Learned estimates of DFT results for known or invented materials (not first-principles results):

Task: estimate the ML-DFT (r2SCAN) result for the (011) surface of Cr6RuIr5 (space group Immm).
Answer: surface energy 2.66 J/m²

Task: estimate the ML-DFT (r2SCAN) result for an Au3Si4P4H(11-20) slab (space group R3m).
Answer: surface energy 0.74 J/m²